# Estimates from a network trained on simulations for known or invented materials (not first-principles results)

ML-DFT-r2SCAN gives the ZnTe(110)/PtSi interface an interface energy of 0.87 J/m².
ML-DFT-r2SCAN predicts that the GaP(110)/TiPdGe interface has an interface energy of 0.77 J/m².
ML-DFT-r2SCAN predicts that the SiGe(100)/AuGa interface has an interface energy of 0.72 J/m².
ML-DFT-r2SCAN gives V3Rh on CdTe(001) an interface energy of 1.29 J/m².
ML-DFT-r2SCAN gives the diamond(110)/ScSi interface an interface energy of 3.43 J/m².
ML-DFT-r2SCAN gives the Si(110)/PtIn₂ interface an interface energy of 0.77 J/m².
ML-DFT-r2SCAN gives the CdZnTe₂(001)/ZrGe interface an interface energy of 0.54 J/m².
ML-DFT-r2SCAN predicts that the InGaAs₂(001)/ScZn interface has an interface energy of -0.77 J/m².
ML-DFT-r2SCAN predicts that Y3Ge5 on ZnTe(001) has an interface energy of -0.20 J/m².
ML-DFT-r2SCAN gives Ru2B3 on AlGaN2(0001) an interface energy of 1.50 J/m².
ML-DFT-r2SCAN predicts that the CdS(10-10)/Tl interface has an interface energy of 0.21 J/m².
ML-DFT-r2SCAN gives the ZnSe(001)/HfPd₃ interface an interface energy of 1.14 J/m².